# Output of a DFT surrogate for known or invented materials (not calculations)

yttrium nickel silicide Y12Ni6Si (Imm2)
functional: ML-r2SCAN meta-GGA
unscreened plasma frequency: 1.53 eV

Sr2Be3Bi4 intermetallic (Cmce)
functional: ML-r2SCAN+rVV10, from the Fermi surface
⟨ωp⟩: 3.37 eV

Fe4Ge2C (Pbam)
functional: ML-r2SCAN meta-GGA
unscreened plasma frequency: 2.30 eV

MnFe4Co18Ru intermetallic (P42/mmc)
functional: ML-r2SCAN meta-GGA
unscreened plasma frequency: 4.89 eV